Every entry in this file is a machine-learned estimate of what the listed functional would return, not a calculated or measured result. Some random noise has been added.

Checked the estimated HSE06 E_bind (positive means attraction) for neutral defects for a complex of Si incorporated on the O sublattice and Zn incorporated on the Sr sublattice in antiferrodistortive strontium titanium oxide and got about 2.82 eV.
Estimated r2SCAN predicts the interface segregation energy (referenced to the dopant inside the semiconductor, negative if the best interface site attracts it) for Bi on the Ge sublattice placed at the Sc-on-Ge (001) interface (remark: an idealized interface) to be -1.3 eV.
Within estimated HSE06, the binding energy (positive if they attract) (between neutral defects) for a complex of a vanadium interstitial and a silver interstitial in rhombohedral perovskite lanthanum aluminum oxide comes to about 0.8 eV.
The table lists the estimated HSE06 binding energy of the complex for neutral pair from neutral constituents (positive means attraction) for the (B_i + W_Si) complex in Si as 4.4 eV.
The estimated r2SCAN number for the best-site segregation energy (interface minus semiconductor interior) of the Ta interstitial where a-Al2O3 meets Si3Ge (001) (remark: an idealized interface; a learned potential made the glass) is -1.93 eV.
With exchange and correlation described by estimated r2SCAN, the work of separation (relaxed, with the impurity staying on whichever surface gives the lower energy) for Fe (110) on Pd-terminated PdCoO2 (0001) with H at a dose of 4.4e14 cm^-2 where the two meet (remark: not checked against measurements) is 3.98 J/m2.
The relaxed separation work for the interface between Pt (111) and VN (001) containing 1/4 ML of F (remark: not checked against measurements), according to estimated r2SCAN, is 0.3 J/m2.
The estimated r2SCAN functional places the relaxed separation work for Cu (111) on MgGa2O4 (001) with 5.8e14 Ti atoms per square centimetre trapped beneath the film (remark: not checked against measurements) at about 2.15 J/m2.
System: the Crᵢ–Alᵢ center in zinc-blende SiGe (atomically ordered alloy); functional: estimated HSE06; binding energy Eb (neutral pair from neutral constituents, energy cost of separating the pair): about 0.95 eV.
The estimated r2SCAN result for the relaxed separation work (lower of the values for leaving the impurity on the film or on the substrate) of a film of Sr (111) on Ta2C (01-11) with 5.0 atoms/nm² of C at the interface (remark: not checked against measurements) is 2.4 J/m2.
For substitutional P on the Si site placed at the ZrVSi (relaxed from COD 9008332)-on-SiGe (110) interface (remark: an idealized interface), we find the estimated r2SCAN dopant segregation energy (positive if the dopant prefers the semiconductor interior to every interface site) to be -2.0 eV.
Method: estimated r²SCAN+rVV10; property: work of separation after relaxation; structure: CoSi (110) covered first with 5.5 atoms of N per square nanometre and then with Cu (001) (remark: this method has passed no lab check, and failed one on pairs that react); value: 2.4 J/m2.
Evaluating the binding energy (positive if they attract) (between neutral defects) for Au on the In site adjacent to H at an interstitial site (Au_In–H_i) in CuAu-I ordered In0.5Ga0.5As (ordered alloy phase) with estimated HSE06 gives 1.44 eV.
